Values estimated by a neural network for possibly hypothetical materials (not first-principles results).

Within ML-r²SCAN and HSE06, Cs2Li3LaF10 (space group P3) is found to have a total (electronic + ionic) dielectric constant of 9.9.
Within ML-r2SCAN, SnCa2YPt4 (space group R-3m, no. 166) is found to have a free-carrier plasma frequency of 4.54 eV.
Within ML-r²SCAN+rVV10, the (10-17) surface of Rb4Y3NpS8 (space group R-3m) is found to have a VBM depth below vacuum of 2.97 eV.
Within ML-r2SCAN, the strontium–palladium anti-site defect pair in Sr2Pd6P (space group C2/m, no. 12) (charge: 0) is found to have a total energy change on exchanging the positions of two nearby atoms of 2.56 eV.
The (100) surface of Ta3V7C8 (space group I4/m) was studied in ML-PBEsol, where its specific surface energy equals 2.39 J/m^2.
Within ML-r2SCAN, TbNiSb (space group F-43m, no. 216) is found to have a high-frequency dielectric constant of 16.9.
the ZrGa2/AlSb(110) contact was studied in ML-r²SCAN with HSE06 band edges (remark: this method failed a lab check), where its n-SBH equals 0.87 eV.
the ZnCdSe (Zn content 50%)/Ge heterojunction on a (001) In0.75Al0.25As substrate was studied in ML-HSE06 + spin-orbit coupling (remark: this method failed a lab check), where its CBM of Ge relative to Zn0.5Cd0.5Se equals -0.19 eV.
Within ML-r²SCAN+D3, amorphous Ge15Si10Se45Te30 (remark: a learned potential made the glass) is found to have an energy of formation per atom of -0.13 eV per atom.
non-crystalline strontium phosphorus magnesium oxide (P/(Sr+P+Mg) = 0.2, Mg/(Sr+P+Mg) = 0.07) was studied in ML-r²SCAN+rVV10 (remark: a learned potential made the glass), where its mass density equals 4.22 g cm⁻³.
Within ML-r²SCAN+rVV10, the Ru4RhGa5 (0 0 1) surface (space group P4/mmm, no. 123) is found to have a specific surface energy of 2.37 J/m^2.
the ScIn3/β-Ga2O3(001) contact was studied in ML-r²SCAN with HSE06 band edges (remark: this method failed a lab check), where its n-SBH equals -0.07 eV.
Within ML-r²SCAN, quasi-harmonic to first order, ScTa4Be8 (space group C2/m, no. 12) is found to have an average linear CTE at room temperature (r2SCAN) of 7.2 ppm/K.
Within ML-r2SCAN, Ru dissolved in Al at 900 K is found to have a ΔG_seg at grain boundaries of -0.47 eV.
the TaC(100)/1L MoSe2 contact was studied in ML-r²SCAN+rVV10 with HSE06 band edges (remark: this method failed a lab check), where its n-SBH equals 0.30 eV.
Within ML-HSE06 + spin-orbit coupling, the In0.25Al0.125Ga0.625As/GaP heterojunction on a (001) GaAs substrate (remark: this method failed a lab check) is found to have a CBM of GaP relative to In0.25Al0.125Ga0.625As of 0.12 eV.
Ta2ReAl3 (space group P63/mmc, no. 194) was studied in ML-r2SCAN, where its enthalpy of formation equals -0.38 eV per atom.
a crystalline Zr3YN4 gate on amorphous HfSiO4 was studied in ML-r2SCAN (remark: a learned potential made the glass; this method failed a lab check), where its WF_eff equals 3.62 eV.
non-crystalline silicon zirconium boron oxide (Si0.94Zr0.03B0.03O1.985) was studied in ML-r²SCAN+rVV10 (remark: a learned potential made the glass), where its elastic modulus equals 65 GPa.
Within ML-HSE06 + spin-orbit coupling, the In0.875Al0.125P0.3125Sb0.6875/In0.1875Ga0.8125As0.75Sb0.25 heterojunction on a (001) InP substrate (remark: this method failed a lab check) is found to have a VBM of In0.875Al0.125P0.3125Sb0.6875 relative to In0.1875Ga0.8125As0.75Sb0.25 of 0.47 eV.
Within ML-r2SCAN, non-crystalline hafnium tantalum silicon oxide (Hf0.93Ta0.05Si0.02O2.025) (remark: a learned potential made the glass) is found to have an ε(0) of 18.9.
Within ML-r2SCAN, Ca3TiGa6Mo2Pt3 (space group P4/nmm, no. 129) is found to have a G-modulus of 42.2 GPa.
Zr2Ge3Mo (space group Pmma) was studied in ML-r²SCAN+rVV10, where its predicted Eg equals 0.00 eV.
P14H20C21S15N10 (space group Cm, no. 8) was studied in ML-r²SCAN+rVV10, where its mh* equals 5.1 m_e.